Provenance: each value below was estimated by a machine-learned model emulating the named method, and none was calculated or measured. Some random noise has been added.

Method: ML-HSE06; property: complex binding energy (neutral pair from neutral constituents, positive if bound); structure: Au on Ge's site next to interstitial Nb in zinc-blende SiGe (F-43m, an ordered alloy); value: 1.7 eV.
Within the ML-HSE06 approximation, the complex binding energy for neutral defects (energy released on pairing) for S on O's site next to interstitial Na in alpha-quartz GeO2 (P3121) takes the value 0.5 eV.
Next is the complex formed by a B vacancy and a Ba substitutional on B in zinc blende BN, where ML-HSE06 puts the pair binding energy for neutral defects (> 0 is attractive) at 3.1 eV.
Within the ML-r2SCAN+rVV10 approximation, the relaxed film-substrate work of separation for CuZn (110) deposited over 1.4e15 B atoms per square centimetre on GaN (10-10) (wurtzite structure) (remark: this method failed its lab check) takes the value 2.42 J/m^2.
When a W–Zr defect pair (W_B–Zr_B) in c-BN is treated with ML-HSE06, the E_bind for neutral pair from neutral constituents (isolated defects minus complex) is about -0.2 eV.
ML-r²SCAN | Al substituting for Si where Al0.7Ca0.3O1.35 meets SiGe3 (001) (remark: an idealized interface; a learned potential made the glass) | segregation energy (final minus initial energy as the dopant leaves the semiconductor interior for the best interface site) | -0.8 eV
Applied to a phosphorus substitutional on germanium paired with a tungsten interstitial (P_{Ge}–W_{i}) in zinc-blende SiGe (compositionally ordered alloy), ML-HSE06 gives the binding energy of the complex for neutral pair from neutral constituents (positive means attraction) as about 0.21 eV.
As for a Fe–Al defect pair (FeSi–AlGe) in zinc-blende Si0.5Ge0.5 (#216, ordered alloy structure), the pairing energy for neutral pair from neutral constituents (energy cost of separating the pair) with ML-HSE06 comes out at 0.3 eV.
System: the vacancy-dopant cluster InZn2V in Si-I; functional: ML-HSE06; vacancy-dopant cluster binding energy (amount by which the neutral cluster lies below all its isolated neutral parts): 5.6 eV.
ML-r²SCAN segregation energy (dopant energy at the best interface site minus that inside the semiconductor) for the Ca (fcc)/Si (111) heterointerface hosting Nb at an interstitial site (remark: an idealized interface): -1.57 eV.
Checked the ML-r²SCAN relaxed interfacial work of separation for Au (111) on ZrO2 (001) (baddeleyite structure) with 2/3 ML of B where the two meet (remark: not checked against measurements) and got 1.2 J/m^2.
Within the ML-HSE06 approximation, the binding energy for neutral defects (energy released on pairing) for a defect pair of antimony replacing tungsten and oxygen replacing sulfur in 2H-WS2 takes the value 0.3 eV.
Checked the ML-r²SCAN interfacial segregation energy (energy at the preferred interface site, taking the semiconductor interior as zero) for N on the Si sublattice at an interface site in the LaB6 (relaxed from COD 2104747)/Si (111) stack (remark: an idealized interface) and got -2.25 eV.
For interstitial Co next to interstitial O in 2H-MoS2 (P63/mmc), the ML-HSE06 complex binding energy (neutral pair from neutral constituents, energy cost of separating the pair) is 1.52 eV.
